Properties predicted by machine learning for materials that may not exist (not first-principles results).

We ran ML-r2SCAN meta-GGA on hexagonal Ti3C2N (space group No. 194) and found that its ρλ figure of merit along the worst transport axis is 18.5 ×10⁻¹⁶ Ω m².